Properties predicted by machine learning for materials that may not exist:

| crystal | space group | system | theory | remark | result |
|---|---|---|---|---|---|
| a-Se22S78 | - | - | ML-r²SCAN | a learned potential made the glass | DC dielectric constant 5.18 |
| MgW2MoN6 | R3m | (10-11) surface | ML-r²SCAN | - | surface energy 2.86 J m-2 |
| Si6ON | P-31c | (10-12)-oriented surface | ML-r²SCAN | - | surface energy 1.21 J m-2 |
| monolayer α-In2Se3 (tetrahedral In down) on Ga(010) | - | - | ML-r²SCAN+rVV10 | - | work of separation without relaxation 0.47 J m-2 |
| WSi2 on Ge(111) | - | - | ML-r²SCAN with HSE06 band edges | this method failed a lab check | n-type barrier height 0.69 eV |
| Ru5W3 | Amm2 | - | ML-r²SCAN | - | bulk modulus B_0 328 GPa |
| crystalline Hf3AlN4 on amorphous HfSiO4 with 2 O/nm² between them | - | - | ML-r²SCAN | a learned potential made the glass | ideal work of separation with unrelaxed surfaces 3.22 J m-2 |
| Li2GeS3 (lithium metathiogermanate) | Cc | (010)-oriented surface | ML-r²SCAN | - | surface energy 0.44 J m-2 |
| NdSF(001) (P4/nmm) contacted by TiSi(001) (Pnma) | - | - | ML-r²SCAN+rVV10 with HSE06 band edges | this method failed a lab check; 4f levels left out | n-type barrier height -0.19 eV |
| Ba2VMoO6 | Fm-3m | - | ML-r²SCAN | - | shear modulus 103 GPa |
| Bi4SIClO7 | Cc | - | ML-r²SCAN | without LO-TO splitting | maximum zone-center phonon frequency (no LO-TO splitting) 1026 cm^-1 |
| a-Si53S3Se44 | - | - | an ML model of a learned potential | - | density ρ 3.15 g/cm³ |
| Pd3Ni2Fe3 | P4/mmm | (104)-oriented surface | ML-r²SCAN | - | electron work function 4.80 eV |
| amorphous 58.6PbO-19.1B2O3-8.3Na2O-14TeO2 (mol%) | - | - | ML-r²SCAN+rVV10 | a learned potential made the glass | density ρ 6.38 g/cm³ |
| Ge2TeO6 | P42/mnm | (110)-oriented surface, from the bulk band edges | ML-r²SCAN+U | - | ionisation energy 6.75 eV |
| TiGa5O4 | P21/c | (10-2)-oriented surface | ML-r²SCAN | - | surface energy 0.53 J m-2 |
| a-Ge23Sb7Se70 | - | - | ML-r²SCAN+rVV10 | a learned potential made the glass | formation energy -0.17 eV atom⁻¹ |
| Ta3Sn on CdTe(001) | - | - | ML-r²SCAN with HSE06 band edges | this method failed a lab check | n-type barrier height 0.55 eV |
| CoCdCa4O6 | P1 | (01-1)-oriented surface, from the bulk band edges | ML-HSE | - | ionisation energy 4.66 eV |
| AgGaSe2(110) (I-42d) contacted by K(110) (Im-3m) | - | - | ML-r²SCAN+rVV10 with HSE06 band edges | this method failed a lab check | n-type barrier height -0.07 eV |
| amorphous Al57Si43 oxynitride with 41% N | - | - | ML-r²SCAN | a learned potential made the glass | DC dielectric constant 8.3 |
| YN (yttrium nitride) | Fm-3m | carbon incorporated on the nitrogen sublattice (C_N) | ML-HSE | further charges may be stable | transition level ε(0/1-) measured from the VBM 0.70 eV |
| TiRu on Si(001), with segregated Zn | - | - | ML-r²SCAN with HSE06 band edges | this method failed a lab check | n-type barrier height 0.45 eV |
| Mg2Si(111) (Fm-3m)/Cu3VS4(110) (P-43m) interface | - | - | ML-r²SCAN+rVV10 | this method failed a lab check | work of separation (WoS) 1.08 J m-2 |